Estimated by a model fitted to DFT

| Formula | Space group | Case | Theory | Result |
|---|---|---|---|---|
| silicon | - | Hf_Si with a neighbouring V_Si in the -1 charge state | ML-r2SCAN | hopping barrier for long-range diffusion 2.33 eV |
| β-Ga2O3 | - | Mo on interstitial sites carrying total charge +3 | surrogate r2SCAN | energy barrier for diffusion (excluding formation) 1.41 eV |
| SiC | - | interstitially diffusing Co in the +1 charge state, 3C | estimated HSE06 | kinetic barrier to long-range diffusion 2.81 eV |
| ZrO2 | P42/nmc | interstitially diffusing Hf carrying total charge +4, tetragonal | ML-estimated r2SCAN | migration barrier 2.4 eV |